ZrHSI (R3m)
functional: ML-r2SCAN+rVV10
predicted band gap: 1.95 eV

HNSi (#160)
functional: ML-r2SCAN+rVV10
bulk modulus: 57 GPa

In0.1875Al0.375Ga0.4375As/CdS on InP(001)
functional: ML-HSE06 + spin-orbit coupling
remark: this method failed a lab check
hole barrier from the first layer into the second: 1.30 eV

In5KSe8 (#12), (010) face, from the bulk band edges
functional: ML-HSE06
ionization potential: 6.04 eV

4H-SiC with an a-Al0.5Si0.5N1.17 overlayer
functional: ML-r2SCAN with hybrid band edges
remark: a learned potential made the glass; this method failed a lab check
electron barrier: 0.90 eV

phosphorus trioxide (#9), (010) face
functional: ML-r2SCAN+rVV10
ionization potential: 6.23 eV

CuLaO8S2 (#164)
functional: ML-r²SCAN
predicted band gap: 1.97 eV

Ca2Ge7O16 (#117), H at an interstitial site
functional: an ML model of the study of a defect (r2SCAN, against HSE06's band edges)
remark: further charges may be stable
defect's formation energy in mid-gap, under the growth that favours it: 0.05 eV

phosphoryl fluoride (#1)
functional: ML-HSE06
electronic permittivity: 1.90

InAs/In0.8125Al0.1875P on GaAs0.375Sb0.625(001)
functional: ML-HSE06 + spin-orbit coupling
remark: this method failed a lab check
electron barrier from the first layer into the second: 0.73 eV

a-In–Ge–Te–Se (24 at.% In, 33 at.% Ge, 8 at.% Te and 35 at.% Se)
functional: ML-r2SCAN+rVV10
remark: a learned potential made the glass
formation energy: -0.22 eV/atom

B18Ga7 (#191)
functional: ML-r²SCAN
bulk modulus: 152 GPa

LiSc3Zn4 (#141), (101) face
functional: ML-r²SCAN
surface energy: 1.45 J/m2

MgPt (#221), single Pt ↔ Mg site swap, charge: 0
functional: ML-r²SCAN
energy to exchange two nearby atoms: 2.79 eV

gallium antimonide (#194), (10-10) face
functional: ML-r2SCAN+rVV10
work function: 4.61 eV

monolayer α-In2Se3 (octahedral In down) supported on Sb(01-12)
functional: ML-r2SCAN+rVV10
unrelaxed work of separation: 0.36 J/m²

Cr3Se4 (#71)
functional: ML-r2SCAN, quasi-harmonic to first order
mean linear thermal expansion at 300 K by r2SCAN: 12.8 10⁻⁶/K

BaCl4F12Fr2Rb6Sr3 (#55)
functional: ML-r2SCAN+U
remark: without LO-TO splitting
highest zone-center phonon: 360 cm-1

PdSO4 (P42/m), neutral S vacancy, S-rich
functional: ML-r²SCAN
formation energy: 8.13 eV

bilayer CuC3NH4As
functional: ML-r2SCAN+rVV10
remark: this method failed a lab check
work of separation: 0.250 J/m²

tantalum phosphide (#194)
functional: ML-r²SCAN
bulk modulus: 210 GPa

Rh(001) bonded to Ni2Si(101)
functional: ML-r2SCAN+rVV10
remark: this method failed a lab check
work of separation: 4.72 J/m²

SnY7Zn2 (#1), (10-1) face
functional: ML-r²SCAN
work function: 3.19 eV

BaBi2Cd (#139)
functional: ML-r²SCAN
bulk modulus: 33.6 GPa